Estimated by a model fitted to DFT

| Formula | Case | Method | Remark | -2/-4 ionization level above the VBM [eV] |
|---|---|---|---|---|
| β-Si3N4 | C in place of one Si atom paired with Ca at a Si site | ML-estimated HSE06 | shallow levels aren't counted | 5.1 |